Predictions of a model fitted to DFT for materials that may not exist (not calculations)

- (100) MgTe2 surface [Pa-3, cubic]: ML-r2SCAN+rVV10 ionisation energy 5.34 eV
- (010) GaLaBa2Te5 surface [Cmc21, orthorhombic]: ML-r²SCAN ionisation energy 5.08 eV
- (001) SnBeAg2Se4 surface [I-42m, tetragonal]: ML-r2SCAN+rVV10 ionisation energy 4.89 eV
- (13-1) LiK2BP2 surface [C2/m, monoclinic]: ML-r²SCAN ionisation energy 3.39 eV
- BaCdS2 [R-3m], (10-14) surface: ML-r2SCAN+rVV10 ionisation energy 4.68 eV
- (010) CsLaS2O8 surface [P21/c, monoclinic]: ML-r2SCAN+rVV10 ionisation energy 6.93 eV
- Y2TeSe2 [Fddd], (013) surface: ML-r2SCAN+rVV10 ionisation energy 5.36 eV
- (510) Mg5Se4O surface [Cmc21, orthorhombic]: ML-r²SCAN ionisation energy 6.02 eV
- (001) ReTeS surface [C2/c, monoclinic]: ML-r2SCAN+rVV10 ionisation energy 4.99 eV
- (110) TaCaO4 surface [P-1, triclinic]: ML-r²SCAN ionisation energy 6.28 eV
- BiSiS3 [R-3], (2-1-13) surface: ML-r²SCAN ionisation energy 5.65 eV
- (11-3) AgIn6ZnBa4O12 surface [P21/c, monoclinic]: ML-r²SCAN ionisation energy 4.03 eV